Approximate values from a learned model for materials that may not exist.

crystal  functional  remark  refractive index at a wavelength of 633 nm
amorphous 54.2SiO₂·32.8HfO₂·13Ta₂O₅  ML-r²SCAN with HSE06's shift  a learned potential made the glass; this method failed a lab check  1.765